| Formula | Symmetry | Theory | Volume [Å³ per atom] |
|---|---|---|---|
| Cs3In2As3 | C2/m | ML-r2SCAN+rVV10 | 36 |
| Sb6Zn3O11 | P-3m1 | ML-r2SCAN+U | 16 |